Surrogate-model predictions for real and hypothetical materials (not first-principles results).

We ran ML-r2SCAN+U on rhombohedral Ca3 O6 Rh1 Sc1 (R3̄c, rhombohedral) and found that its K is 132 GPa.
We ran ML-r2SCAN on EuCdC (P63mc) and found that its C13 is 27 GPa.
We ran ML-r2SCAN+rVV10 on KP2S4 (P-1) and found that its hole density-of-states effective mass is 3.05 m0.
We ran ML-r2SCAN on tetragonal B2 In1 Mn2 Rh5 (P4/mbm, tetragonal) and found that its small-sphere absorption in water over the 700–1350 nm range is 5.06 μm²/μm³.
We ran ML-r2SCAN and HSE06 on orthorhombic RbO₃ (rubidium ozonide) (Imm2, orthorhombic) and found that its largest shear piezoelectric modulus d is 23.1 pC/N.
We ran ML-r2SCAN shifted to the HSE06 gap with spin–orbit coupling on orthorhombic C₁₀H₁₀AuN₁₁ (Cmc2₁, orthorhombic) and found that its direct optical absorption onset E_onset at 10 μm⁻¹ is 3.66 eV.
When monoclinic Se3 Sn1 (C2, monoclinic) is calculated with ML-r2SCAN, the C66 is 9.7 GPa.
We ran ML-r2SCAN shifted to the HSE06 gap on orthorhombic Cu1 K1 Nd2 S4 (Cmcm, orthorhombic) and found that its maximum theoretical PV efficiency for a 0.5-micrometer-thick absorber (direct absorption only) is 12.7 %.
We ran ML-r2SCAN shifted to the HSE06 gap on triclinic H4 K1 N6 Na1 O18 (P1, triclinic) and found that its reciprocal dispersive power is 38.2.
We ran ML-r2SCAN on cubic Ca3 Mg1 N1 (Pm3̄m, cubic) and found that its CIE L* is 57.9.
We ran ML-r2SCAN on K2Al3In3Pb2 (I4/mmm) and found that its vibrational free energy at 100 K is 12.7 meV/atom.
When amorphous Al84W16 oxide is calculated with ML-r2SCAN+rVV10 (remark: a learned potential made the glass), the average bond length is 1.818 angstrom.
When orthorhombic Al3 Si2 Y3 (Cmcm, orthorhombic) is calculated with ML-r2SCAN, the reflectance at 633 nm is 51.1 %.
When monoclinic Gd4 Hf1 Pt1 Te2 (P2/m, monoclinic) is calculated with ML-r2SCAN+rVV10, the sound velocity vT (shear mode) is 1.86 km/s.
We ran ML-r2SCAN on monoclinic O6 Pd1 Ti2 (C2/c, monoclinic) and found that its Young's modulus E is 177 GPa.
We ran ML-r2SCAN on Zr6Os7Cs16 (Cm) and found that its αs (opaque sample) is 61.8 %.
When tetragonal N1 Y3 Zn1 (P4/mmm, tetragonal) is calculated with ML-r2SCAN, the reflectance at 633 nm is 43.9 %.
When rhombohedral Co16 Ir17 Lu15 (R3̄m, rhombohedral) is calculated with ML-r2SCAN, the energy by which FM order is favored over the best competing order is 3 meV per magnetic atom.
We ran ML-r2SCAN on hexagonal Ga1 In1 (P6/mmm, hexagonal) and found that its C12 is 44 GPa.
When the α-Al(111)/α-Ge₃N₄(101̄0) interface is calculated with ML-r2SCAN+rVV10, the interfacial dipole energy is -0.17 eV.
We ran ML-r2SCAN on tetragonal Ir4 Sn1 Ti5 (P4/mmm, tetragonal) and found that its paramagnetic Curie–Weiss temperature is 284 K.
When cubic Ag1 Ba1 Cr1 (F4̄3m, cubic) is calculated with ML-r2SCAN, the DOS-weighted average phonon frequency ωav is 94 cm⁻¹.
When the cubic K₂SnCl₆(111)/cubic GaP(100) interface, fit 2 is calculated with ML-r2SCAN+rVV10, the interfacial dipole energy is -0.53 eV.
We ran ML-r2SCAN with HSE06 band edges on the WP₂/Ga₂AsP(001) contact (remark: this method failed a lab check) and found that its ΦBp is 0.78 eV.